These calculated values have been blurred a little, so none is exact.

The approximate r2SCAN+rVV10 with HSE06 band edges result for the conduction band step from MgB7 to ZrO2 of cubic zirconia(111) on magnesium heptaboride (001) is about 0.55 eV.
Turning to indium arsenide (110) on cubic zirconia(110), the approximate r2SCAN+rVV10 with HSE06 band edges conduction band step from ZrO2 to InAs amounts to about -1.2 eV.
With approximate r2SCAN+rVV10 with HSE06 band edges, the conduction band step from Bi2O2Te to CaMg2As2 for P-3m1 CaMg2As2(10-11) on I4/mmm Bi2O2Te(103) is about 1.66 eV.
Next is F-43m TiNiSn(110) on P-3m1 BaMg2Sb2(0001), where approximate r2SCAN+rVV10 with HSE06 band edges puts the conduction band step from BaMg2Sb2 to TiNiSn at 0.3 eV.
Method: approximate r2SCAN+rVV10 with HSE06 band edges; property: conduction band step from HfPdSn to Ba2BiSbO6; structure: Ba2BiSbO6(10-14) on HfPdSn(110); value: about 0.30 eV.
Within the approximate r2SCAN+rVV10 with HSE06 band edges approximation, the conduction band step from ZnSiO3 to FeP2 for Pnnm FeP2(010) on C2/c ZnSiO3(110) takes the value about -1.99 eV.
If you need the conduction band step from AlN to TeO2 for tellurium dioxide (101) on aluminum nitride (10-10), approximate r2SCAN+rVV10 with HSE06 band edges gives -2.54 eV.
For the conduction band step from MgGeP2 to AlGaAs2 of AlGaAs2(001) [zincblende (100)] on magnesium germanium phosphide (001), approximate r2SCAN+rVV10 with HSE06 band edges yields 0.20 eV.
Turning to Pbcn MgTe2O5(110) on I-4 ZnIn2Te4(100), the approximate r2SCAN+rVV10 with HSE06 band edges conduction band step from ZnIn2Te4 to MgTe2O5 amounts to about 1.0 eV.
Applied to P21/c Ca3WO6(001) on F-43m AlP(110), approximate r2SCAN+rVV10 with HSE06 band edges gives the conduction band step from AlP to Ca3WO6 as 0.11 eV.
According to approximate r2SCAN+rVV10 with HSE06 band edges, the conduction band step from Rb2O to RuAl2 for RuAl2(001) on rubidium oxide (111) equals -1.51 eV.
According to approximate r2SCAN+rVV10 with HSE06 band edges, the conduction band step from BaCu2O2 to WSe2 for tungsten diselenide (0001) on BaCu2O2(100) equals about -1.8 eV.
In approximate r2SCAN+rVV10 with HSE06 band edges, the conduction band step from ScTaO4 to HfO2 associated with ferroelectric orthorhombic hafnium oxide (100) on scandium tantalate (010) is 1.2 eV.
At the approximate r2SCAN+rVV10 with HSE06 band edges level, the conduction band step from InGaSb2 to Ba3SiO5 for tribarium silicate (110) on InGaSb2(100) [zincblende (110)] is 2.13 eV.
Result for strontium tungstate (112) on trigonal lanthanum oxide (0001), approximate r2SCAN+rVV10 with HSE06 band edges level, conduction band step from La2O3 to SrWO4: about -0.8 eV.
As for aluminum niobate (001) on indium monoselenide (0001) (P-6m2), the conduction band step from InSe to AlNbO4 with approximate r2SCAN+rVV10 with HSE06 band edges comes out at 1.5 eV.
Estimated conduction band step from YAlO3 to BeO for P63mc BeO(10-10) on Pnma YAlO3(110) (approximate r2SCAN+rVV10 with HSE06 band edges): about 3.2 eV.
Using approximate r2SCAN+rVV10 with HSE06 band edges, we find that the conduction band step from NiO to Al2O3 for C2/m Al2O3(100) on Fm-3m NiO(100) is 0.7 eV.
